{"compound": "Ca2N/1L-SnSe2", "method": "ML-r2SCAN+rVV10 with HSE06 band edges", "remark": "this method failed a lab check", "n-SBH [eV]": 0.0}
{"compound": "InTh4Se3", "space_group": "Pm-3m", "method": "ML-r²SCAN", "predicted energy band gap [eV]": 0.0}
{"compound": "amorphous Co38Fe39B23", "method": "ML-r²SCAN", "remark": "a learned potential made the glass", "mass density ρm [g/cm3]": 7.8}
{"compound": "trigonal PdTa3Au2", "space_group": "P-3m1, trigonal", "system": "(11-20)-oriented surface", "method": "ML-RPBE", "RPBE adsorption energy of O [eV]": -2.1}
{"compound": "LaIr2P", "space_group": "P6222", "system": "(10-11) surface", "method": "ML-r²SCAN", "work function Φ [eV]": 3.3}
{"compound": "hexagonal AgMgAs", "space_group": "P63/mmc, hexagonal", "method": "ML-r²SCAN", "remark": "without LO-TO splitting", "top zone-centre optical mode [cm⁻¹]": 233}
{"compound": "crystalline RuC in contact with amorphous HfO2", "method": "ML-r²SCAN", "remark": "a learned potential made the glass; this method failed a lab check", "effective work function [eV]": 4.4}
{"compound": "interface of GaP with In0.1875Ga0.8125As (substrate: In0.5625Al0.4375P(001))", "method": "ML-HSE06 + spin-orbit coupling", "remark": "this method failed a lab check", "conduction band offset ΔEc (positive if lower in GaP) [eV]": -0.2}